In place of calculations or measurements, all entries below give a machine-learned model's estimate of what the named method would yield. Some random noise has been added.

Our ML-predicted r2SCAN+rVV10 estimate of the relaxed work of adhesion for an overlayer of Nb (110) on B-ended Ta2B (001) with 1.2e15 O atoms per square centimetre at the buried interface (remark: this method has passed no lab check, and failed one on pairs that react) is about 1.19 J/m2.
Within the ML-predicted HSE06 hybrid DFT approximation, the binding energy (positive if they attract) (between neutral defects) for a substitutional Zn impurity at the Si site neighboring a substitutional Y impurity at the Si site in zinc-blende Si0.5Ge0.5 (ordered arrangement of the alloy atoms) takes the value 0.5 eV.
For reference, the ML-predicted HSE06 hybrid DFT interstitial trapping energy for a dopant-vacancy complex of composition In2V in diamond cubic Si (Fd-3m) after capturing a single Mn interstitial (remark: all defects neutral) is 2.3 eV.
At the ML-predicted r2SCAN meta-GGA level, the segregation energy (dopant energy at the best interface site minus that inside the semiconductor) for interstitial Ni at the interface of Si (001) with an overlayer of RhGe (remark: an idealized interface) is -1.1 eV.
Modelling Zn replacing Hf next to Sb replacing Hf in hafnon (hafnium orthosilicate) with ML-predicted HSE06 hybrid DFT, one finds that the binding energy (positive if they attract) (between neutral defects) is 5.7 eV.
Based on ML-predicted HSE06 hybrid DFT, the binding energy Eb (isolated defects minus complex) for neutral defects for the V_{O}-Al_{i} associate in rhombohedral AlLaO3 is estimated at 1.4 eV.
For Ti-ended PbTiO3 (100) covered first with C at a dose of 2.3e14 cm^-2 and then with Ru (0001) (remark: this method failed a lab check: a work of adhesion's change between two substrates), ML-predicted r2SCAN+rVV10 gives the work of separation as 1.8 J/m2.
For a system consisting of Ga on Si's site next to La on Ge's site in zinc-blende SiGe (F-43m, an ordered alloy), the ML-predicted HSE06 hybrid DFT binding energy of the complex (neutral pair from neutral constituents, positive if bound) is 0.6 eV.
Q: What is the ML-predicted HSE06 hybrid DFT interstitial trapping energy for the complex formed when an extra Ru atom between lattice sites joins a cluster of three Ge substituted next to a vacancy in diamond cubic Si (Fd-3m) (remark: all defects neutral)? A: 3.5 eV.
Within the ML-predicted HSE06 hybrid DFT approximation, the binding energy of the complex for neutral pair from neutral constituents (energy cost of separating the pair) for As-site Br next to Ga-site Ti in CuAu-type In₀.₅Ga₀.₅As (modeled as an ordered alloy) takes the value 0.3 eV.
The ML-predicted HSE06 hybrid DFT result for the neutral-interstitial binding energy of one Mo atom in an interstitial position attached to the Sn4V complex in diamond cubic Si (Fd-3m) is 1.88 eV.
The relaxed work of separation (cost per unit area of detaching the film, with the impurity on the more favourable face) that ML-predicted r2SCAN+rVV10 assigns to an overlayer of Ag (001) on tetragonal zirconia-structured ZrO2 (101) with B impurities at 9.5e14 cm⁻² at the buried interface (remark: this method failed a lab check: a work of adhesion's change between two substrates) is 1.1 J/m2.
